ML estimates for real and hypothetical materials (not calculations)

| Compound | Space group | Case | Functional | Result |
|---|---|---|---|---|
| Sr2Au3 | Immm | - | ML-PBEsol | volume per atom 25.4 A^3/atom |
| Cs4AcTaTeO9 | P1 | - | ML-r2SCAN+rVV10 | bandgap pressure coefficient α_P 77 meV/GPa |
| PdO₂ (palladium dioxide) | R3̄m | 300 K | ML-r2SCAN+U+rVV10 | lattice thermal diffusivity 60 mm²/s |
| GaTi₅Pt₆ | Immm | - | ML-r2SCAN | E_coh 5.96 eV atom⁻¹ |